About these data: all values are estimated by a machine-learned model of the named method and are neither calculated nor measured. Some random noise has been added.

Applied to a dopant-vacancy complex of composition Te4V in diamond cubic silicon (Fd-3m, no. 227) (remark: all defects neutral), estimated HSE06 gives the cumulative binding energy as 10.9 eV.
Estimated r2SCAN+rVV10 puts the work of adhesion (energy per area to part the interface into relaxed surfaces, leaving the impurity where the energy is lower) for an interface holding C at a dose of 1.1e15 cm^-2 between Sb(0001) and RuB$_{2}$(110) (remark: this method has passed no lab check, and failed one on pairs that react) at 0.33 J/m2.
For the CoAl(110)/Al-terminated AlB$_{2}$(0001) interface with a sheet density of 5.9e14 C atoms per cm² (remark: this method has passed no lab check, and failed one on pairs that react), the relaxed adhesion energy (work per area to split the interface, minimized over which surface keeps the impurity) expected from estimated r2SCAN+rVV10 is 3.0 J/m2.
Going by estimated r2SCAN, the solute segregation energy (energy with the dopant at its preferred interface site less that with it in the semiconductor) for a substitutional C atom at the plane of contact between NbGe$_{2}$ (CrSi2 type) and Ge(110) (remark: an idealized interface) should be -0.6 eV.
Estimated HSE06 puts the trapping energy (energy released when the neutral cluster binds one more neutral interstitial) for an interstitial Cr atom held at the BiV complex in diamond-cubic Ge (Fd3̄m, #227) at 2.3 eV.
Estimated segregation energy for B occupying one Si site sitting between the Pd film and the Si(111) surface (remark: an idealized interface) (estimated r2SCAN): -0.5 eV.
